Estimates for ideal, clean interfaces

Pm-3m ScRh3(100) on Cc Ga2Se3(010) by ML-predicted r²SCAN+rVV10 (remark: this method failed a lab check: work of separation) => interfacial work of separation 2.45 J/m^2
P63/mmc Ti(10-10) on P63/mcm Zr5Al3C(10-10) by ML-predicted r²SCAN+rVV10 => interfacial work of separation 3.81 J/m^2
trigonal Rb$_2$PtC$_2$(11$\bar{2}$0) with an orthorhombic Sr$_2$Si(100) overlayer by ML-predicted r²SCAN+rVV10 => interfacial work of separation 0.74 J/m^2
cubic MgPd(110) with a cementite-type Cr$_3$C(010) overlayer by ML-predicted r²SCAN+rVV10 => interfacial work of separation 3.61 J/m^2
CsCl-type TlCl(110) with an orthorhombic Rh$_2$O$_3$(100) overlayer by ML-predicted r²SCAN+rVV10 => interfacial work of separation 0.98 J/m^2
fcc Au(111) with an orthorhombic CuTe(001) overlayer by ML-predicted r²SCAN+rVV10 => interfacial work of separation 0.81 J/m^2
hexagonal SrCuAs(10$\bar{1}$0) with a zinc-blende ZnTe(110) overlayer by ML-predicted r²SCAN+rVV10 => interfacial work of separation 0.55 J/m^2
tetragonal NiF$_2$(100) with a cubic BaSnO$_3$(100) overlayer by ML-predicted r²SCAN+rVV10 => interfacial work of separation 0.86 J/m^2
CuZn(110) bonded to Ta-terminated Ta$_2$N(0001) by ML-predicted r²SCAN+rVV10 (remark: this method has passed no lab check, and failed one on pairs that react) => interfacial work of separation 4.18 J/m^2
orthorhombic Nb$_5$B$_6$(010) with a fcc Ag(100) overlayer by ML-predicted r²SCAN+rVV10 => interfacial work of separation 2.83 J/m^2
P63/mmc AuSn(10-11) on I4/mmm Pt2Si(112) by ML-predicted r²SCAN+rVV10 => interfacial work of separation 2.04 J/m^2
tetragonal V$_5$Si$_3$(101) with a monoclinic Nb$_6$C$_5$(11$\bar{1}$) overlayer by ML-predicted r²SCAN+rVV10 => interfacial work of separation 4.66 J/m^2